NiAs–CdSe(0001) interface by ML-r²SCAN → interfacial energy σ 0.8 J/m²
FeB(210) (Pnma) on top of K<sub>3</sub>P(0001) (P6<sub>3</sub>/mmc) by ML-r2SCAN+rVV10 with HSE06 band edges (remark: this method failed a lab check) → Φ<sub>Bn</sub> 0.4 eV
a-SiO<sub>2</sub>/(Cs,Te)O<sub>x</sub>/a-HfO<sub>2</sub> (Cs:Te = 50:50 in the interlayer) by ML-r²SCAN (remark: a learned potential made the glass; this method failed a lab check; the HfO2 is largely crystalline) → threshold voltage shift -1.50 V
triclinic gadolinium zirconium oxide Gd<sub>4</sub>Zr<sub>3</sub>O<sub>12</sub> (P-1, No. 2), for T = 300 K by ML-r²SCAN → lattice thermal conductivity κ<sub>l</sub> in the absence of isotopic disorder 5 W/m·K
TiW(100) (Fd-3m) [bcc (100)] grown on RbH(100) (Fm-3m) by ML-r2SCAN+rVV10 (remark: this method failed a lab check) → ideal work of separation 0.9 J/m²
amorphous Na50Hf28Sn22 oxide by ML-r²SCAN (remark: a learned potential made the glass) → total dielectric constant (electronic + ionic) 13
monoclinic rubidium gold bismuth sulfide Rb<sub>2</sub>AuBiS<sub>4</sub> (P2<sub>1</sub>/m, No. 11) by ML-r2SCAN+rVV10 → compression modulus 30 GPa
RuSi2O6 (Pmm2) by ML-HSE06 (remark: without LO-TO splitting) → highest phonon wavenumber at q = 0 (without LO–TO splitting) 1085 cm⁻¹